an ML model of the study of adsorption in HSE06 (starting from r2SCAN's structures) gives the (110) surface of La-Mg-Ag compound La2Mg5Ag5 (Pmmm) an adsorption energy of O by HSE06 of -2.72 eV. ML-r2SCAN meta-GGA gives the (11-1) surface of PtTe (platinum telluride) (C2/m) an adsorption energy of H by r2SCAN of 0.06 eV. ML-RPBE gives the (10-2) surface of Pd5Se4 (palladium selenide) (P21/c) an adsorption energy of H by RPBE of 0.12 eV. ML-r2SCAN meta-GGA gives the (210) surface of HfCoGe (hafnium cobalt germanide) (Pnma) an adsorption energy of H by r2SCAN of -0.94 eV. ML-RPBE predicts that the (100) surface of Y5ZnSi2 (I4/mcm) has an adsorption energy of CH3 by RPBE of -0.10 eV. an ML model of the study of adsorption in HSE06+D4 (starting from r2SCAN's structures) gives an I1 O5 V1(010) slab (Pc) an adsorption energy of H by HSE06+D4 of -0.97 eV. an ML model of the study of adsorption in HSE06 (starting from r2SCAN's structures) gives a C16H13Br2NO(001) slab (P21/m) an adsorption energy of OH by HSE06 of 1.64 eV. ML-RPBE predicts that the (201) surface of Sc2CoB6 (scandium cobalt boride) (Pbam) has an adsorption energy of S by RPBE of -2.23 eV. ML-RPBE gives the (0001) surface of FeCo3 (P63/mmc) an adsorption energy of CO by RPBE of -1.38 eV. ML-r2SCAN meta-GGA gives the (0001) surface of Sr-Al-Sn-Ir compound Sr3AlSn4Ir2 (P-62m) an adsorption energy of O by r2SCAN of -1.52 eV. ML-RPBE predicts that the (12-31) surface of Nb2Fe9Mg3Sb7 (niobium iron magnesium antimonide) (P-6) has an adsorption energy of OH by RPBE of -1.16 eV. ML-RPBE predicts that the (100) surface of ScCu4As2 (scandium copper arsenide) (P42/mnm) has an adsorption energy of CH3 by RPBE of 0.63 eV.